Surrogate-model predictions

Compound	Symmetry	Case	Method	Result
wurtzite ZnO	-	Sr_Zn-Fe_i complex	estimated HSE06	binding energy (positive if they attract) (Sr_Zn(0) + Fe_i(0) → Sr_Zn–Fe_i(0)) 0.03 eV
C	Fd-3m	Ru on C's site next to interstitial C	ML-HSE06	binding energy (positive if they attract) (Ru_C(0) + C_i(-1) → Ru_C–C_i(-1)) 5.46 eV
zinc-blende GaAs	F-43m, no. 216	Be_Ga-Ge_Ga complex	ML-predicted HSE06	binding energy (positive if they attract) (Be_Ga(-1) + Ge_Ga(+1) → Be_Ga–Ge_Ga(0)) 0.27 eV
rutile SnO2	-	F_O-Sr_Sn complex	ML-predicted HSE06	binding energy (positive if they attract) (between neutral defects) 3.21 eV
rhombohedral perovskite LaAlO3	-	F_i-K_i complex	ML-predicted HSE06	binding energy (positive if they attract) (between neutral defects) 4.88 eV
alpha-Al2O3	R-3c	F on O's site next to Li on Al's site	surrogate HSE06	binding energy (positive if they attract) (between neutral defects) 8.03 eV
4H-SiC	P63mc	Ta on C's site next to interstitial Ni	ML-predicted HSE06	binding energy (positive if they attract) (Ta_C(+2) + Ni_i(+1) → Ta_C–Ni_i(+3)) 0.06 eV
HfO2	Pca21	C on Hf's site next to Li on Hf's site	ML-estimated HSE06	binding energy (positive if they attract) (Fermi level at the conduction band's bottom) -1.4 eV
ceria (CeO2)	-	N_O-Si_O complex	estimated HSE06	binding energy (positive if they attract) (between neutral defects) 1.97 eV
beta-Ga2O3	C2/m, no. 12	Cd_Ga-Fe_Ga complex	surrogate HSE06	binding energy (positive if they attract) (Cd_Ga(+1) + Fe_Ga(+1) → Cd_Ga–Fe_Ga(+2)) 0.08 eV
cubic In2O3	-	P_In-F_i complex	estimated HSE06	binding energy (positive if they attract) (Fermi level at mid-gap) 1.11 eV
tungstenite (WS2)	P63/mmc, no. 194	Li_W-Nb_W complex	ML-predicted HSE06	binding energy (positive if they attract) (Li_W(-2) + Nb_W(-1) → Li_W–Nb_W(-3)) -0.8 eV
diamond cubic Si	Fd-3m	P on Si's site next to interstitial vanadium (V, which isn't a vacancy)	surrogate HSE06	binding energy (positive if they attract) (P_Si(+1) + vanadium_i(+1) → P_Si–vanadium_i(+2)) -0.3 eV
α-quartz SiO2	P3221, no. 154	Sn_Si-V_O complex	ML-estimated HSE06	binding energy (positive if they attract) (Sn_Si(-1) + v_O(0) → Sn_Si–v_O(-1)) 1.89 eV
hexagonal GaN	-	C_N-O_i complex	ML-estimated HSE06	binding energy (positive if they attract) (between neutral defects) 1.3 eV
alpha-Ge	-	P_Ge-Zn_Ge complex	estimated HSE06	binding energy (positive if they attract) (P_Ge(+1) + Zn_Ge(-2) → P_Ge–Zn_Ge(-1)) 0.9 eV